At the ML-HSE06 + spin-orbit coupling level, Hg0.5625Cd0.4375Te/CdTe on InAs(001) (remark: this method failed a lab check) shows a CBM of CdTe relative to Hg0.5625Cd0.4375Te of 0.69 eV.